Estimates, from a fitted model

# ML-estimated bulk modulus [GPa]; ML-estimated enthalpy of formation from the elements [eV/atom]; ML-estimated thermal conductivity λ [W/(cm K)]; ML-estimated shear modulus [gigapascals]; ML-estimated volume per atom V₀ [Å³]
Ca₀.₇Fe₀.₃O [Fm-3m] | 115 -2.7 0.0464 65 13.05
Er₂Sn₄N₆C | 80 -0.53 0.0305 45.7 16.18
La₆MoO₁₂ | 120 -3.5 0.0212 53 15.83
Fe₁.₆₂Ba₀.₃₈CO₄ | 99 -1.8 0.0233 37.6 11.37
Eu2Sr0.3Si0.7O4 | 108 -3.4 0.0257 51 14.57
Sr₂TiSiO₆ | 180 -3.4 0.063 119 11.03
TiGe12 | 81 -0.06 0.107 48.1 19.59
Rb₂OsO₃ | 44.0 -1.5 0.0187 20.1 18.51
Eu0.9Sn0.1 | 15.9 -0.32 0.0094 10.8 42.7
Sr₂ZnNi₂(BiO₄)₂ | 89 -1.8 0.0158 45.8 13.89
Ti₂Pt | 187 -0.71 0.159 75 15.94
Be₂ZnSe₃ | 79 -0.9 0.105 42.8 18.79
La2Hf4Fe7S10 | 99 -1.3 0.0207 53 17.50
Na₃Fe₆Ni₄H₂₉ | 50 -0.06 0.0321 32.2 7.37
NbTiPdC | 196 -0.68 0.168 85 13.51
Zn(BH₄)₂ | 12.9 -0.03 0.0282 6.7 10.37